Throughout this document, values are a machine-learned model's estimates of what the named functional would produce, not calculations or measurements. Some random noise has been added.

Next is an interface between HfOs (relaxed from COD 1523505) and Si(110) containing one Sc atom in an interstitial position (remark: an idealized interface), where ML-estimated r2SCAN puts the interface segregation energy (lowest-energy interface site minus semiconductor bulk site) at about -1.9 eV.
The relaxed work of adhesion that ML-estimated r2SCAN+rVV10 assigns to a layer of Al(001) on a substrate of C54-type TiSi2(111) with B at a dose of 3.7e14 cm^-2 sandwiched between them (remark: this method has passed no lab check, and failed one on pairs that react) is about 2.01 J/m².
The value we adopt for the ML-estimated r2SCAN segregation energy of Cu at an interstitial site at the interface that Ge(001) forms with Zr2Si (remark: an idealized interface) is -2.2 eV.
In the case of the nearest-neighbour pair of Bi occupying one N site and the Co_i defect in AlN (remark: all defects neutral), the defect-defect binding energy from ML-estimated HSE06 is 1.1 eV.
With ML-estimated HSE06, the neutral complex binding energy for O occupying one S site in the first coordination shell of a single Te atom replacing S in monolayer WS2 is 0.96 eV.
As for the nearest-neighbour pair of an interstitial Zn atom and the Co interstitial in ZnSe (remark: all defects neutral), the pair binding energy with ML-estimated HSE06 comes out at about 1.33 eV.
ML-estimated r2SCAN+rVV10 | Cu(111) on MoO2(-101) (tugarinovite structure) with 7.4e14 atoms/cm² of C trapped beneath the film (remark: this method has passed no lab check, and failed one on pairs that react) | relaxed adhesion energy (work per area to split the interface, minimized over which surface keeps the impurity) | 1.4 J/m²
Note on Zn(0001) bonded to CrB-type TaB(111) with B at a dose of 1.2e15 cm^-2 in between (remark: this method has passed no lab check, and failed one on pairs that react): relaxed work of separation with ML-estimated r2SCAN+rVV10 is about 1.81 J/m2.
The value we adopt for the ML-estimated r2SCAN+rVV10 relaxed separation work (lower of the values for leaving the impurity on the film or on the substrate) of the Nb(110)/Ta-ended CuAl2-type Ta2B(001) stack with Zr at a dose of 1.2e15 cm^-2 between the layers (remark: this method has passed no lab check, and failed one on pairs that react) is 3.71 J/m².
